Machine-learning estimates, not calculations

Formula & System & Functional & Remark & (-4/-6) level measured from the valence band maximum [eV] \\
\hline
ferroelectric orthorhombic HfO2 & Cd on the Hf site next to a missing Hf atom & surrogate HSE06 & shallow levels aren't counted & 2.37 \\